# Surrogate-model predictions

With ML-DFT-r2SCAN, we obtain for the (112̄) face of B₂O₆Sr₂Zr (#12) an ionization potential of 3.46 eV. With ML-r²SCAN+rVV10, we obtain for the (101̄4) face of PbTe₄Y₂ (#166) an ionization potential of 5.16 eV. Calculations on the (001) surface of FeO3 (Pmma) with ML-DFT-r2SCAN yield an ionization potential of 7.00 eV. With ML-r²SCAN+rVV10, we obtain for the (101) surface of Ba28MgBeSe23O7 (Fmm2) an ionization potential of 3.95 eV.